Estimated by a model fitted to DFT

At the ML-estimated r2SCAN+rVV10 level, Pm-3m YPt3(100) on I4/mmm Ba2ZnN2(001) (remark: this method failed a lab check: work of separation) shows a work of separation of 2.26 J/m².
At the ML-estimated r2SCAN+rVV10 level, the Ti2N(111)/Sn(100) interface (remark: this method has passed no lab check, and failed one on pairs that react) shows a work of separation of 1.99 J/m².